Surrogate-model predictions

## rhombohedral BaTiO3 (11-20)/orthorhombic CaNb2O4 (100) junction
surrogate r2SCAN+rVV10 results
work of separation W_sep: 1.05 J/m2

## trigonal CaMg2N2 (0001)/hexagonal LaSeF (0001) junction
surrogate r2SCAN+rVV10 results
work of separation W_sep: 0.58 J/m2

## hexagonal WC (10-11)/tetragonal Y2BiO2 (001) junction
surrogate r2SCAN+rVV10 results
work of separation W_sep: 2.79 J/m2

## tetragonal TiAl (110)/cubic Mg2Sn (110) junction
surrogate r2SCAN+rVV10 results
remark: this method failed a lab check: work of separation
work of separation W_sep: 1.62 J/m2

## P63/mmc Cd(0001) on C2/c Pd5B2(201)
surrogate r2SCAN+rVV10 results
work of separation W_sep: 2.45 J/m2

## MoB2 (10−14) (rhombohedral MoB2 structure) with a Ru (0001) overlayer
surrogate r2SCAN+rVV10 results
remark: this method has passed no lab check, and failed one on pairs that react
work of separation W_sep: 4.28 J/m2

## Pm-3m NbO(100) on Cmcm ScGe(111)
surrogate r2SCAN+rVV10 results
work of separation W_sep: 2.98 J/m2

## cubic InP (111)B/trigonal MgO2H2 (0001) junction
surrogate r2SCAN+rVV10 results
work of separation W_sep: 0.61 J/m2

## skutterudite IrAs3 (110)/tetragonal CuInSe2 (110) junction
surrogate r2SCAN+rVV10 results
work of separation W_sep: 1.24 J/m2

## hexagonal Co (10-10)/monoclinic Bi2O3 (010) junction
surrogate r2SCAN+rVV10 results
remark: this method failed a lab check: work of separation
work of separation W_sep: 1.08 J/m2

## cubic SrPd2 (111)/trigonal GaAsO4 (01-12) junction
surrogate r2SCAN+rVV10 results
remark: this method failed a lab check: work of separation
work of separation W_sep: 1.76 J/m2

## tetragonal CuInSe2 (101)/tetragonal CdZnTe2 (100) [zincblende (110)] junction
surrogate r2SCAN+rVV10 results
work of separation W_sep: 0.52 J/m2

## F-43m GaAs(110) on I-42d ZnSiAs2(110)
surrogate r2SCAN+rVV10 results
work of separation W_sep: 1.73 J/m2

## cubic SrO (100)/orthorhombic SrCaGe (001) junction
surrogate r2SCAN+rVV10 results
work of separation W_sep: 0.64 J/m2

## Pnma BaH2(001) on Amm2 La4O4Se3(100)
surrogate r2SCAN+rVV10 results
work of separation W_sep: 0.72 J/m2

## cubic PmPo (100)/α-V3S (110) junction
surrogate r2SCAN+rVV10 results
work of separation W_sep: 1.83 J/m2

## Fm-3m Cs2GeF6(110) on Fm-3m KCl(110)
surrogate r2SCAN+rVV10 results
work of separation W_sep: 0.38 J/m2

## Fd-3m LaRh2(110) on P-3m1 Ta2C(0001)
surrogate r2SCAN+rVV10 results
work of separation W_sep: 4.59 J/m2

## hexagonal Pm (0001)/hexagonal TiB2 (0001) junction
surrogate r2SCAN+rVV10 results
work of separation W_sep: 3.94 J/m2

## orthorhombic LaFeO3 (100)/orthorhombic CaTiO3 (001) junction
surrogate r2SCAN+rVV10 results
work of separation W_sep: 2.79 J/m2

## bcc V (100)/rhombohedral Bi2GeTe4 (0001) junction
surrogate r2SCAN+rVV10 results
remark: this method failed a lab check: work of separation
work of separation W_sep: 2.35 J/m2

## cubic Sc2O3 (100)/orthorhombic SrCaSn (100) junction
surrogate r2SCAN+rVV10 results
work of separation W_sep: 1.97 J/m2

## orthorhombic HfGeTe4 (010)/orthorhombic ScAlN2 (110) [wurtzite (10-10)] junction
surrogate r2SCAN+rVV10 results
work of separation W_sep: 0.43 J/m2

## hexagonal NbSe2 (0001)/tetragonal FePt (101) junction
surrogate r2SCAN+rVV10 results
work of separation W_sep: 1.31 J/m2

## monoclinic MoO2 (010)/tetragonal NbTe4 (111) junction
surrogate r2SCAN+rVV10 results
work of separation W_sep: 0.59 J/m2

## B2 TbMg (100)/rhombohedral Sr3P2O8 (0001) junction
surrogate r2SCAN+rVV10 results
remark: this method failed a lab check: work of separation
work of separation W_sep: 1.19 J/m2

## MAX-phase Zr2InN (0001)/cubic CoSi2 (111) junction
surrogate r2SCAN+rVV10 results
work of separation W_sep: 4.19 J/m2

## Pm-3m YAg(100) on P6/mmm LaCu2(0001)
surrogate r2SCAN+rVV10 results
work of separation W_sep: 3.07 J/m2

## orthorhombic CaSO4 (100)/cubic HfO2 (111) junction
surrogate r2SCAN+rVV10 results
work of separation W_sep: 0.89 J/m2

## cubic ZrRu (110)/hexagonal MoSe2 (0001) junction
surrogate r2SCAN+rVV10 results
remark: this method failed a lab check: work of separation
work of separation W_sep: 1.4 J/m2

## zircon-type TbVO4 (110)/cubic CuI (110) junction
surrogate r2SCAN+rVV10 results
work of separation W_sep: 0.37 J/m2

## CsCl-type LiTl (110)/orthorhombic Ca2Ge (001) junction
surrogate r2SCAN+rVV10 results
remark: this method failed a lab check: work of separation
work of separation W_sep: 0.94 J/m2